Properties predicted by machine learning (not simulated directly):

Calculations on amorphous La93Zr7 oxynitride with 10% N with ML-r²SCAN+rVV10 (remark: a learned potential made the glass) yield a formation energy of -3.4 eV/atom.

Calculations on a-Sr68P25O7 (ρ = 2.502 g/cm³) with ML-r²SCAN+rVV10 (remark: a learned potential made the glass) yield a formation energy of -1.0 eV/atom.

Calculations on a-Te53Ga39S8 with ML-r²SCAN+rVV10 (remark: a learned potential made the glass) yield a formation energy of -0.3 eV/atom.

Calculations on amorphous Al55La25Hf20 oxide with ML-r²SCAN+rVV10 (remark: a learned potential made the glass) yield a formation energy of -3.5 eV/atom.

With ML-r²SCAN+rVV10, we obtain for a-Ta46Te38Ag16 (remark: a learned potential made the glass) a formation energy of 0.0 eV/atom.

With ML-r²SCAN+rVV10, we obtain for amorphous Si68H20N12 at 1.890 g/cm³ (remark: a learned potential made the glass) a formation energy of 0.0 eV/atom.

With ML-r²SCAN+rVV10, we obtain for amorphous Ba66Ta34 oxynitride with 10% N (remark: a learned potential made the glass) a formation energy of -3.0 eV/atom.

With ML-r²SCAN+rVV10, we obtain for amorphous Al74K26 oxide (remark: a learned potential made the glass) a formation energy of -3.0 eV/atom.

Calculations on a-N11Si89 (ρ = 2.321 g/cm³) with ML-r²SCAN+rVV10 (remark: a learned potential made the glass) yield a formation energy of 0.1 eV/atom.

Calculations on a-Se79Ge14Te7 with ML-r²SCAN+rVV10 (remark: a learned potential made the glass) yield a formation energy of 0.0 eV/atom.

Calculations on amorphous Si86Co14 oxynitride with 49% N with ML-r²SCAN+rVV10 (remark: a learned potential made the glass) yield a formation energy of -1.8 eV/atom.

Calculations on a-HfO2-BaO (molar ratio 62:38) with ML-r²SCAN+rVV10 (remark: a learned potential made the glass) yield a formation energy of -3.6 eV/atom.

Calculations on a-Si0.59Zn0.27W0.14O0.78N0.72 with ML-r²SCAN+rVV10 (remark: a learned potential made the glass) yield a formation energy of -1.7 eV/atom.

Calculations on a-Se57Ge23La14Si6 with ML-r²SCAN+rVV10 (remark: a learned potential made the glass) yield a formation energy of -0.7 eV/atom.

With ML-r²SCAN+rVV10, we obtain for a-Si0.12B0.45H0.43 (ρ = 1.624 g/cm³) (remark: a learned potential made the glass) a formation energy of 0.1 eV/atom.

Calculations on amorphous Al76Y24 oxynitride with 50% N with ML-r²SCAN+rVV10 (remark: a learned potential made the glass) yield a formation energy of -2.4 eV/atom.

With ML-r²SCAN+rVV10, we obtain for a-HfO2-Al2O3-ZrO2-Lu2O3 (molar ratio 42.6:19.4:28.4:9.7) (remark: a learned potential made the glass) a formation energy of -3.6 eV/atom.

Calculations on a-Ge58Te34Se8 with ML-r²SCAN+rVV10 (remark: a learned potential made the glass) yield a formation energy of 0.1 eV/atom.

Calculations on a-Hf0.62Sc0.38O1.43N0.25 with ML-r²SCAN+rVV10 (remark: a learned potential made the glass) yield a formation energy of -3.4 eV/atom.

Calculations on a-SnO2-GeO2-WO3 (molar ratio 47:32:21) with ML-r²SCAN+rVV10 (remark: a learned potential made the glass) yield a formation energy of -1.8 eV/atom.

Calculations on amorphous Si47As17Te36 with ML-r²SCAN+rVV10 (remark: a learned potential made the glass) yield a formation energy of 0.1 eV/atom.

With ML-r²SCAN+rVV10, we obtain for a-La2O3-TiO2-TeO2-PbO (molar ratio 16.3:31.4:30.2:22.1) (remark: a learned potential made the glass) a formation energy of -2.5 eV/atom.

With ML-r²SCAN+rVV10, we obtain for amorphous Zr38Sb3Se37Ta22 (remark: a learned potential made the glass) a formation energy of -0.8 eV/atom.

Calculations on a-W81H19 with ML-r²SCAN (remark: a learned potential made the glass) yield a formation energy of 0.3 eV/atom.